Estimated by a model fitted to DFT

1. theta-Al2O3 (space group C2/m), S_O–Cl_O: ML-HSE pair binding energy (Cl_O (q = +1) + S_O (q = +2) → (Cl_O–S_O) (q = +3), energy cost of separating the pair) -0.41 eV
2. BN (space group F-43m), F_i–Mg_B: estimated HSE pair binding energy (p-type limit, E_F = E_v, energy cost of separating the pair) 1.7 eV
3. cubic Sc2O3, N_i–Ag_Sc: ML-estimated HSE pair binding energy (neutral defects, energy cost of separating the pair) 3.08 eV
4. monoclinic Ga2O3, Co_i–Ti_Ga: ML-estimated HSE pair binding energy (Ti_Ga (q = +1) + Co_i (q = +2) → (Ti_Ga–Co_i) (q = +3), energy cost of separating the pair) -0.93 eV